Machine-learning estimates, not calculations

α-quartz SiO2, extra O atom between lattice sites directly beside Al occupying one Si site / ML-HSE06 / charge-neutral pair binding energy: 1.67 eV
wurtzite BeO (space group P63mc), La_Be-V_O complex / estimated HSE06 / binding energy (positive if they attract) (La_Be(-1) + v_O(-2) → La_Be–v_O(-3)): 5.62 eV
Hf0.5Zr0.5O2 in hafnia's polar orthorhombic form, with Hf and Zr in alternate (001) planes, Zn_Hf substitutional defect next to a single Ga atom replacing Hf / ML-predicted HSE06 / energy gain upon Ga_Hf(0) + Zn_Hf(+1) → Ga_Hf–Zn_Hf(+1): 0.98 eV
monoclinic ZrO2, 1NN complex of the Be_Zr substitutional defect with Sc at a site normally held by Zr / ML-predicted HSE06 / binding energy of the +1 complex: 1.01 eV
rhombohedral perovskite LaAlO3, nearest-neighbour configuration of substitutional Sn on the Al site and Zn on the Al sublattice / surrogate HSE06 / binding energy of the neutral pair: 4.53 eV
In0.5Ga0.5As, with In and Ga in alternate (001) planes (the real alloy is mostly random), interstitial Li atom and the F_As substitutional defect on neighbouring sites / ML-estimated HSE06 / pair binding energy for a Fermi level at the conduction band's bottom: 0.49 eV
Si-I, B_Si-Pd_Si complex / ML-HSE06 / binding energy for B_Si(-1) + Pd_Si(+1) → B_Si–Pd_Si(0): 0.45 eV
zinc-blende InP, Nb_In-Y_In pair / estimated HSE06 / stabilization energy of the pair in Nb_In(+1) + Y_In(0) → Nb_In–Y_In(+1): 0.06 eV